ML-r2SCAN+rVV10 gives La$_{3}$NI$_{3}$ in P2$_{1}$/m a bulk modulus K of 34.1 GPa.